Neural-network predictions:

With ML-DFT-r2SCAN, we obtain for a Ta5Si3/GaAs(110) Schottky junction an interfacial energy of 1.5 J m-2.
Calculations on a MoP/InGaAs2(110) Schottky junction with ML-DFT-r2SCAN yield an interfacial energy of 1.4 J m-2.
Calculations on a Nb3Sb/Ge(111) Schottky junction with ML-DFT-r2SCAN yield an interfacial energy of 0.7 J m-2.
Calculations on a VSi2/InAlAs2(110) Schottky junction with ML-DFT-r2SCAN yield an interfacial energy of 1.7 J m-2.
Calculations on a Ti3Pt/diamond(100) Schottky junction with ML-DFT-r2SCAN yield an interfacial energy of 2.9 J m-2.
With ML-DFT-r2SCAN, we obtain for a Ni3Sn4/Si(111) Schottky junction an interfacial energy of 0.6 J m-2.
With ML-DFT-r2SCAN, we obtain for a NbIr/InP(100) Schottky junction an interfacial energy of 0.5 J m-2.
Calculations on a Nb5Si3/SiGe(100) Schottky junction with ML-DFT-r2SCAN yield an interfacial energy of 1.5 J m-2.
Calculations on PtGe2 on SiGe(110) with ML-DFT-r2SCAN yield an interfacial energy of 0.7 J m-2.
Calculations on Y5Ge3 on BAs(110) with ML-DFT-r2SCAN yield an interfacial energy of -0.5 J m-2.
With ML-DFT-r2SCAN, we obtain for HfW2 on Si(110) an interfacial energy of 0.2 J m-2.
Calculations on a Sc3In/AlN(0001) Schottky junction with ML-DFT-r2SCAN yield an interfacial energy of 0.5 J m-2.
With ML-DFT-r2SCAN, we obtain for a Hf3Si2/4H-SiC(0001) Schottky junction an interfacial energy of 1.8 J m-2.
Calculations on YGa6 on GaN(0001) with ML-DFT-r2SCAN yield an interfacial energy of 1.0 J m-2.
Calculations on a ScSi/c-BN(001) Schottky junction with ML-DFT-r2SCAN yield an interfacial energy of 2.4 J m-2.
With ML-DFT-r2SCAN, we obtain for an YGe/BeTe(110) Schottky junction an interfacial energy of -0.5 J m-2.
With ML-DFT-r2SCAN, we obtain for a NbC/InGaAs2(110) Schottky junction an interfacial energy of 0.8 J m-2.
Calculations on Mg2Au on GaAs(001) with ML-DFT-r2SCAN yield an interfacial energy of 0.5 J m-2.
With ML-DFT-r2SCAN, we obtain for a ZrN/Ge(100) Schottky junction an interfacial energy of 1.6 J m-2.
Calculations on Zr3Ir on AlN(0001) with ML-DFT-r2SCAN yield an interfacial energy of 1.3 J m-2.
Calculations on a ReSi/AlN(10-10) Schottky junction with ML-DFT-r2SCAN yield an interfacial energy of 2.4 J m-2.
With ML-DFT-r2SCAN, we obtain for Cr3B4 on β-Ga2O3(100) an interfacial energy of 2.2 J m-2.
With ML-DFT-r2SCAN, we obtain for a ScSi/β-Ga2O3(-201) Schottky junction an interfacial energy of -4.5 J m-2.
With ML-DFT-r2SCAN, we obtain for a GdSi2/Cd2SeTe(001) Schottky junction an interfacial energy of -0.8 J m-2.